ML estimates for known or invented materials (not simulated directly)

formula, theory, remark, result
"interface of In0.5Al0.25Ga0.25As with InP0.3125As0.6875, coherently strained to (001)-oriented In0.25Ga0.75As", ML-HSE06+SOC, this method failed a lab check, conduction band step from In0.5Al0.25Ga0.25As to InAs0.6875P0.3125 -0.30 eV
"interface of Al0.1875Ga0.8125As0.75P0.25 with In0.3125Ga0.6875As0.3125P0.6875, coherently strained to (001)-oriented AlAs0.6875P0.3125", ML-HSE06+SOC, this method failed a lab check, conduction band step from Al0.1875Ga0.8125As0.75P0.25 to In0.3125Ga0.6875As0.3125P0.6875 -0.16 eV
In0.5Ga0.5As/AlAs0.3125Sb0.6875 on InP(001), ML-HSE06+SOC, this method failed a lab check, conduction band step from In0.5Ga0.5As to AlAs0.3125Sb0.6875 0.87 eV
"interface of Si0.625Ge0.25Sn0.125 with Ge0.46875Si0.53125, coherently strained to (001)-oriented Ge", ML-HSE06+SOC, this method failed a lab check, conduction band step from Si0.625Ge0.25Sn0.125 to Si0.53125Ge0.46875 -0.08 eV
AlAs/In0.4375Al0.5625As on GaSb(001), ML-HSE06+SOC, this method failed a lab check, conduction band step from AlAs to In0.4375Al0.5625As -0.08 eV
"interface of Al0.5Ga0.5As0.25P0.75 with MgS, coherently strained to (001)-oriented Al0.125Ga0.875P", ML-HSE06+SOC, this method failed a lab check, conduction band step from Al0.5Ga0.5As0.25P0.75 to MgS 0.27 eV
Al0.8125Ga0.1875As/In0.25Al0.75As on In0.375Ga0.625Sb(110), ML-HSE06+SOC, this method failed a lab check, conduction band step from Al0.8125Ga0.1875As to In0.25Al0.75As 0.07 eV
"interface of Mg0.5Hg0.5Te with Mg0.9375Zn0.0625Te, coherently strained to (001)-oriented CdTe", ML-HSE06+SOC, this method failed a lab check, conduction band step from Hg0.5Mg0.5Te to Zn0.0625Mg0.9375Te 1.13 eV
"interface of ZnTe0.625Se0.375 with In0.5625Al0.0625Ga0.375As, coherently strained to (001)-oriented InP", ML-HSE06+SOC, this method failed a lab check, conduction band step from ZnSe0.375Te0.625 to In0.5625Al0.0625Ga0.375As -0.96 eV
MgSe0.125Te0.875/InSb on Hg0.25Mg0.75Te(001), ML-HSE06+SOC, this method failed a lab check, conduction band step from MgSe0.125Te0.875 to InSb -1.18 eV
"interface of Ga0.5In0.5P with Ga0.0625Al0.9375As, coherently strained to (110)-oriented Ge", ML-HSE06+SOC, this method failed a lab check, conduction band step from In0.5Ga0.5P to Al0.9375Ga0.0625As -0.04 eV
"interface of Ga0.5In0.5P with ZnTe0.4375S0.5625, coherently strained to (001)-oriented InP", ML-HSE06+SOC, this method failed a lab check, conduction band step from In0.5Ga0.5P to ZnS0.5625Te0.4375 0.40 eV
AlAs0.125P0.75Sb0.125/InAs0.0625P0.9375 on Al0.4375Ga0.5625As0.5625Sb0.4375(110), ML-HSE06+SOC, this method failed a lab check, conduction band step from AlAs0.125P0.75Sb0.125 to InAs0.0625P0.9375 -0.12 eV
Al0.875Ga0.125As0.75Sb0.25/In0.8125Ga0.1875P on InP(001), ML-HSE06+SOC, this method failed a lab check, conduction band step from Al0.875Ga0.125As0.75Sb0.25 to In0.8125Ga0.1875P -0.44 eV
"interface of InSb with AlP, coherently strained to (001)-oriented InP", ML-HSE06+SOC, this method failed a lab check, conduction band step from InSb to AlP -0.11 eV
"interface of AlSb with Ga0.4375Al0.5625Sb, coherently strained to (110)-oriented ZnTe", ML-HSE06+SOC, this method failed a lab check, conduction band step from AlSb to Al0.5625Ga0.4375Sb -0.01 eV
"interface of AlSb with Ga0.625In0.375Sb, coherently strained to (110)-oriented GaSb", ML-HSE06+SOC, this method failed a lab check, conduction band step from AlSb to In0.375Ga0.625Sb -0.49 eV
In0.875Al0.125As0.8125Sb0.1875/Al0.9375Ga0.0625Sb on InP(001), ML-HSE06+SOC, this method failed a lab check, conduction band step from In0.875Al0.125As0.8125Sb0.1875 to Al0.9375Ga0.0625Sb 0.83 eV
"interface of Al0.25In0.75P with Ga0.75In0.25As, coherently strained to (110)-oriented GaAs", ML-HSE06+SOC, this method failed a lab check, conduction band step from In0.75Al0.25P to In0.25Ga0.75As -0.36 eV
In0.5625Al0.4375As/CdSe on AlSb(001), ML-HSE06+SOC, this method failed a lab check, conduction band step from In0.5625Al0.4375As to CdSe -0.25 eV
"interface of Al0.1875In0.8125As with In0.8125Al0.1875As0.9375P0.0625, coherently strained to (001)-oriented InP", ML-HSE06+SOC, this method failed a lab check, conduction band step from In0.8125Al0.1875As to In0.8125Al0.1875As0.9375P0.0625 0.02 eV
"interface of Ga0.75In0.25As with Al0.125Ga0.875As0.875P0.125, coherently strained to (001)-oriented GaAs", ML-HSE06+SOC, this method failed a lab check, conduction band step from In0.25Ga0.75As to Al0.125Ga0.875As0.875P0.125 0.39 eV
"interface of Ga0.3125Al0.6875As with Al0.6875Ga0.3125As0.625Sb0.375, coherently strained to (001)-oriented GaAs", ML-HSE06+SOC, this method failed a lab check, conduction band step from Al0.6875Ga0.3125As to Al0.6875Ga0.3125As0.625Sb0.375 -0.07 eV
In0.9375Ga0.0625As/Zn0.3125Mg0.6875S0.0625Se0.9375 on InAs0.8125P0.1875(001), ML-HSE06+SOC, this method failed a lab check, conduction band step from In0.9375Ga0.0625As to Zn0.3125Mg0.6875S0.0625Se0.9375 1.13 eV